Machine-learning estimates, not calculations

surrogate r²SCAN+rVV10 gives tetragonal tin (110)/orthorhombic barium germanate (001) (remark: this method failed a lab check: work of separation) an interfacial work of separation of 0.48 J/m².

surrogate r²SCAN+rVV10 gives Pnma Cr3C2(001) on Fd-3m MgIn2S4(100) (remark: this method failed a lab check: work of separation) an interfacial work of separation of 2.41 J/m².

surrogate r²SCAN+rVV10 gives orthorhombic dicobalt silicide (101)/monoclinic Ba2Bi2O5 (10-1) (remark: this method failed a lab check: work of separation) an interfacial work of separation of 1.42 J/m².

surrogate r²SCAN+rVV10 gives C2/m Ni3Sn4(20-1) on Fm-3m LaH2(111) an interfacial work of separation of 1.82 J/m².

surrogate r²SCAN+rVV10 predicts that fcc platinum (111)/α-Pt2Si (100) has an interfacial work of separation of 3.56 J/m².

surrogate r²SCAN+rVV10 predicts that monoclinic scandium tantalate (110)/tetragonal NiSi3P4 (102) has an interfacial work of separation of 0.96 J/m².

surrogate r²SCAN+rVV10 predicts that tetragonal barium peroxide (001)/tetragonal copper indium sulfide (110) has an interfacial work of separation of 0.57 J/m².

surrogate r²SCAN+rVV10 predicts that cubic NiMnSb (110)/cubic cesium hexachloroplatinate (110) (remark: this method failed a lab check: work of separation) has an interfacial work of separation of 0.91 J/m².

surrogate r²SCAN+rVV10 gives orthorhombic V2B3 (010)/P-AuBr (001) (remark: this method failed a lab check: work of separation) an interfacial work of separation of 1.26 J/m².

surrogate r²SCAN+rVV10 gives hexagonal pentatitanium trisilicide (10-10)/ferroelectric orthorhombic hafnium oxide (110) (remark: this method failed a lab check: work of separation) an interfacial work of separation of 3.13 J/m².

surrogate r²SCAN+rVV10 predicts that cubic cobalt aluminide (110)/rhombohedral potassium lutetium sulfide (10-14) (remark: this method failed a lab check: work of separation) has an interfacial work of separation of 0.74 J/m².

surrogate r²SCAN+rVV10 gives Pm-3m ScPt(110) on Fm-3m LaH2(110) an interfacial work of separation of 1.42 J/m².

surrogate r²SCAN+rVV10 predicts that tetragonal molybdenum dioxide (100)/tetragonal tetrapalladium sulfide (110) has an interfacial work of separation of 1.43 J/m².

surrogate r²SCAN+rVV10 predicts that bcc molybdenum (100)/cubic scandium monoselenide (100) has an interfacial work of separation of 2.21 J/m².

surrogate r²SCAN+rVV10 gives hexagonal magnesium (10-10)/D03 LaMg3 (111) an interfacial work of separation of 1.56 J/m².

surrogate r²SCAN+rVV10 gives Zr(0001) on YTaO4(−111) (M′-fergusonite structure) (remark: this method failed a lab check: a work of adhesion's change between two substrates) an interfacial work of separation of 2 J/m².